Be2Zn3Hg3Te8 in P-6m2 | ML-r2SCAN | bulk modulus: 47 GPa
Al0.32Zr0.24Hf0.24Mg0.2O1.036N0.403 glass | ML-r2SCAN+rVV10 (remark: a learned potential made the glass) | density: 5.7 g/cm³
C19H15NO2 in P3, (10-12) slab | ML-r2SCAN+rVV10 | surface energy: 0.1 J/m2
amorphous Ge43Sb6Te51 | an ML model of a learned potential | density: 5.5 g/cm³
Y4ZnGa3 in Pmm2 | ML-r2SCAN | bulk modulus: 69 GPa
35.1La2O3-64.9BaO glass (mol%) | ML-r2SCAN+rVV10 (remark: a learned potential made the glass) | density: 5.7 g/cm³
SnTe2 in P4_2/nmc, vacant Sn site | ML-r2SCAN+rVV10 with HSE06 band edges (remark: further charges may be stable) | transition level above valence band (0/-1): 0.3 eV
LaHf3B4C2 in R-3m | ML-PBEsol | bulk modulus: 205 GPa